Estimates, from a fitted model

For each compound: ML-estimated fundamental gap [eV]; ML-estimated total thermal conductivity [W/(m K)]
Lu₀.₁Cr₀.₉Si₂ is 0.31 7.8
TbScNb₂CoO₉ is 2.4 1.8
SnS₀.₂Se₀.₈ is 0.9 1.1
Ba₂As₁.₉₁Bi₀.₀₉Se₅ [P2₁, No. 4] is 1.4 0.52
HfPICl₂ is 2.0 1.4
Rb₂Pb₀.₁Ba₀.₉Nb₂Se₁₁ is 1.4 0.55
Ag₂Tb₂S₃Cl₂ is 2.5 0.74
Ba0.6Sr0.4Fe1.79Se3 is 0.23 1.2